Machine-learned estimates follow: all values approximate what the named method would give, and none is a calculation or measurement. Some random noise has been added.

For Br on O's site next to interstitial Pd in anatase TiO2 (I41/amd), the E_bind for neutral defects (energy released on pairing) at the surrogate HSE06 hybrid DFT level of theory is 0.2 eV.
For interstitial S in the interfacial region of YSe (relaxed from COD 1538958)/Si (001) (remark: an idealized interface), the interfacial segregation energy at the surrogate r2SCAN meta-GGA level of theory is -3.6 eV.
With exchange and correlation described by surrogate r2SCAN+rVV10, the work of adhesion (energy per area to part the interface into relaxed surfaces, leaving the impurity where the energy is lower) for Ag (001) on TaSi2 (0001) (C40 type) with 12.2 atoms/nm² of S between them (remark: this method has passed no lab check, and failed one on pairs that react) is 0.97 J/m².
The short answer is that the surrogate r2SCAN meta-GGA best-site segregation energy for interstitial W at the LaOs2 (relaxed from COD 1537874)/Si (111) interface (remark: an idealized interface) is -1.69 eV.
Question: For the CuAu (101)/YOF (0001) (rhombohedral oxyfluoride type) boundary decorated with 7.3e14 S atoms per square centimetre (remark: not checked against measurements), what is the relaxed separation energy per unit area in surrogate r2SCAN meta-GGA? Answer: about 0.03 J/m².
For the total neutral-cluster binding energy for the Zn2NV cluster in Ge (germanium), the surrogate HSE06 hybrid DFT value is about 3.40 eV.
Within the surrogate r2SCAN meta-GGA approximation, the dopant segregation energy (positive if the dopant prefers the semiconductor interior to every interface site) for NiGe on Ge (001) with an extra B atom between lattice sites at the interface (remark: an idealized interface) takes the value about -2.6 eV.
Checked the surrogate r2SCAN+rVV10 film-substrate work of separation (including relaxation, with the impurity remaining on the surface where it is more stable) for Rh (001) deposited over 1.5 atoms of F per square nanometre on Sc2O3 (110) (bixbyite type) (remark: this method failed a lab check: a work of adhesion's change between two substrates) and got about 1.6 J/m².
Note that the surrogate r2SCAN meta-GGA solute segregation energy (energy with the dopant at its preferred interface site less that with it in the semiconductor) for interstitial W at the Ru2Si/Ge (111) interface (remark: an idealized interface) is about -3.9 eV.
If surrogate r2SCAN meta-GGA is used for the Ir (001)-on-LiF (110) (rock salt type) interface carrying O at a coverage of 0.22 ML (remark: not checked against measurements), the resulting film-substrate work of separation (including relaxation, with the impurity remaining on the surface where it is more stable) is 0.39 J/m².
Turning to B on Ge's site next to Ta on Ge's site in diamond-cubic Ge (Fd-3m), the surrogate HSE06 hybrid DFT binding energy for neutral defects (positive = bound) amounts to 1.3 eV.
Method: surrogate HSE06 hybrid DFT; property: pair binding energy (neutral defects, positive if bound); structure: a Pd–Pt defect pair (Pd_Si–Pt_Ge) in zinc-blende Si0.5Ge0.5 (alloy with ordered site occupancy); value: 0.4 eV.
